| crystal | space group | system | theory | energy to exchange two nearby atoms [eV] |
|---|---|---|---|---|
| Li12Pr9V2Ge16 | Immm, orthorhombic | (Pr_Li + Li_Pr) defect complex, charge: 0 | ML-DFT (r2SCAN) | 1.9 |
| ZrMn6Si4 | R-3m, rhombohedral | (Mn_Si + Si_Mn) defect complex, charge: 0 | ML-DFT (r2SCAN) | 1.8 |
| ScCo3Ge2 | P6/mmm | Sc and Ge on each other's sites, charge: 0 | ML-DFT (r2SCAN) | 2.5 |
| NiCoB4 | Pbam | B and Co on each other's sites, charge: 0 | ML-DFT (r2SCAN) | 2.7 |
| YMnC2 | P63/mmc | Mn and C on each other's sites, charge: 0 | ML-DFT (r2SCAN) | 4.1 |
| ordered Mg0.5Cd0.5SiAs2 | I-4, tetragonal | (Mg_Cd + Cd_Mg) defect complex, charge: 0 | ML-DFT (r2SCAN) | 0.0 |
| YCeGa | P-62m | Ga and Ce on each other's sites, charge: 0 | ML-DFT (r2SCAN) | 1.9 |
| LaNi2Au3 | Imm2, orthorhombic | (Ni_Au + Au_Ni) defect complex, charge: 0 | ML-DFT (r2SCAN) | 0.3 |
| C30H22Cl2CuN2O12 | P-1 | H and O on each other's sites, charge: 0 | ML-r2SCAN+rVV10 | 1.6 |
| Hf3Si6Ni8Ir4 | Pmmn | Hf and Si on each other's sites, charge: 0 | ML-DFT (r2SCAN) | 2.1 |
| MgAg2Sn | Fm-3m, cubic | (Sn_Mg + Mg_Sn) defect complex, charge: 0 | ML-DFT (r2SCAN) | 0.6 |
| In4AsTe3 | Pm-3m, cubic | (As_In + In_As) defect complex, charge: 0 | ML-DFT (r2SCAN) | 1.1 |
| Ti3Fe2Si3 | Cmcm, orthorhombic | (Fe_Si + Si_Fe) defect complex, charge: 0 | ML-DFT (r2SCAN) | 1.6 |
| YTh3Zr6Ir2C6 | C2, monoclinic | (Ir_Zr + Zr_Ir) defect complex, charge: 0 | ML-DFT (r2SCAN) | 3.8 |
| Nb3AsP6O24 | R3 | As and P on each other's sites, charge: 0 | ML-DFT (r2SCAN) | 0.6 |
| Pt21Ge8 | I41/a | Ge and Pt on each other's sites, charge: 0 | ML-DFT (r2SCAN) | 1.4 |
| Nd3WO6(BO3) | P63 | Nd and W on each other's sites, charge: 0 | ML-DFT (r2SCAN) | 4.9 |
| P2Sn2S | R-3m, rhombohedral | (P_Sn + Sn_P) defect complex, charge: 0 | ML-r2SCAN+rVV10 | 1.2 |
| Ni2Sn | P63/mcm, hexagonal | (Sn_Ni + Ni_Sn) defect complex, charge: 0 | ML-DFT (r2SCAN) | 2.2 |
| La4FeSi | P-1, triclinic | (Fe_La + La_Fe) defect complex, charge: 0 | ML-DFT (r2SCAN) | 2.5 |
| BaTcO3 | Pm-3m, cubic | (Ba_Tc + Tc_Ba) defect complex, charge: 0 | ML-DFT (r2SCAN) | 8.2 |
| In4GeSb2Se | I-42m, tetragonal | (Sb_Se + Se_Sb) defect complex, charge: 0 | ML-r2SCAN+rVV10 | 0.0 |
| CeIr2P2 | Fddd | P and Ir on each other's sites, charge: 0 | ML-DFT (r2SCAN) | 2.8 |
| Y18Ni2Pd13Au3 | P1, triclinic | (Pd_Ni + Ni_Pd) defect complex, charge: 0 | ML-DFT (r2SCAN) | -0.1 |